Rough figures, taken from calculations and perturbed at random

Calculations on a pair made of silicon at the hafnium position and zirconium at the hafnium position (SiHf–ZrHf) in polar orthorhombic HfO2 in #29 with approximate hybrid DFT (HSE06) yield a (+1/0) defect level below the bottom of the conduction band of 5.05 eV. With approximate hybrid DFT (HSE06), we obtain for C on O's site next to Ga on Si's site in α-quartz SiO2 in P3221 (remark: C_O–Ga_Si(+3) can rearrange into a lower defect; C_O–Ga_Si(+3) may not be converged; C_O–Ga_Si(+1) has rearranged away from the named sites; C_O–Ga_Si can rearrange into a lower defect; the host may rearrange around C_O–Ga_Si(+3)) a (+3/+1) defect level below the bottom of the conduction band of 6.13 eV.